Q: What does ML-r2SCAN give for amorphous gallium zirconium aluminum titanium oxide (Zr/(Ga+Zr+Al+Ti) = 0.2, Al/(Ga+Zr+Al+Ti) = 0.18, Ti/(Ga+Zr+Al+Ti) = 0.12) (remark: a learned potential made the glass)?
A: The predicted band gap including tail states is 3.39 eV.

Task: estimate the ML-HSE06 result for a-LaSiTiON (19.9 at.% La, 19.1 at.% Si, 1.6 at.% Ti, 35.6 at.% O and 23.8 at.% N) (remark: a learned potential made the glass).
Answer: predicted band gap including tail states 3.80 eV

Task: estimate the ML-HSE06 result for a-Si-As (33 at.% As, balance Si) (remark: a learned potential made the glass).
Answer: predicted band gap (tail states excluded) 2.01 eV

Q: What does ML-r²SCAN+D3 give for a-Ge-Se-Te-As (32 at.% Se, 22 at.% Te and 6 at.% As, balance Ge) (remark: a learned potential made the glass)?
A: The predicted band gap (tail states excluded) is 1.21 eV.

Task: estimate the ML-r2SCAN result for a-SiTaYON (17.8 at.% Si, 11.7 at.% Ta, 6 at.% Y, 45.8 at.% O and 18.7 at.% N) (remark: a learned potential made the glass).
Answer: predicted band gap including tail states 2.80 eV

Q: What does ML-r2SCAN give for a-AlSiSrON (21.8 at.% Al, 13.6 at.% Si, 3.5 at.% Sr, 56.2 at.% O and 4.9 at.% N) (remark: a learned potential made the glass)?
A: The predicted band gap including tail states is 3.75 eV.

Q: What does ML-r²SCAN+D3 give for a-Se-Sb-As-Ga (17 at.% Sb, 15 at.% As and 10 at.% Ga, balance Se) (remark: a learned potential made the glass)?
A: The predicted band gap (tail states excluded) is 1.59 eV.

Q: What does ML-HSE06 give for amorphous aluminum magnesium titanium silicon oxide (Mg/(Al+Mg+Ti+Si) = 0.26, Ti/(Al+Mg+Ti+Si) = 0.18, Si/(Al+Mg+Ti+Si) = 0.14) (remark: a learned potential made the glass)?
A: The predicted band gap including tail states is 4.59 eV.

Task: estimate the ML-HSE06 result for a-Se-Te-As-Cu (18 at.% Te, 12 at.% As and 10 at.% Cu, balance Se) (remark: a learned potential made the glass).
Answer: predicted band gap (tail states excluded) 1.71 eV

Q: What does ML-r²SCAN+D3 give for a-Se-Te-As-Si (26 at.% Te, 16 at.% As and 9 at.% Si, balance Se) (remark: a learned potential made the glass)?
A: The predicted band gap (tail states excluded) is 1.42 eV.

Task: estimate the ML-r²SCAN+D3 result for amorphous As39Si14Se27Ga20 (remark: a learned potential made the glass).
Answer: predicted band gap (tail states excluded) 1.66 eV

Task: estimate the ML-HSE06 result for a-Se-Si (27 at.% Si, balance Se) (remark: a learned potential made the glass).
Answer: predicted band gap (tail states excluded) 2.83 eV